ML-r2SCAN+rVV10 gives Pm-3m Ni3Si(100) on I4/mmm TiAl3(112) (remark: this method failed a lab check) a work of separation (WoS) of 5.1 J m-2.
ML-DFT (r2SCAN) predicts that CrBeLa3S7 [P63] (remark: without LO-TO splitting) has a highest phonon wavenumber at q = 0 (without LO–TO splitting) of 523 cm-1.